the tetragonal BaO2(001)/C-type Lu2O3(110) heterojunction was studied in ML-r2SCAN+rVV10 with HSE06 band edges, where its valence band offset E_v(film) − E_v(substrate) equals 0.5 eV.
Rhodium dissolved at low concentration in tetragonal In (I4/mmm) was studied in ML-r2SCAN, where its enthalpy of solution from the pure element equals -0.1 eV.
cubic BeAs2N4 (Fd-3m) was studied in ML-HSE06, where its predicted VBM–CBM gap equals 3.1 eV.
GaAl15C8S8 (C2) was studied in ML-DD-RSH-CAM with spin-orbit coupling, where its predicted VBM–CBM gap equals 2.8 eV.